Predictions of a model fitted to DFT for materials that may not exist

- Al2AsPS8 [Pm]: ML-r2SCAN+rVV10 and r2SCAN electron Frohlich coupling 1.5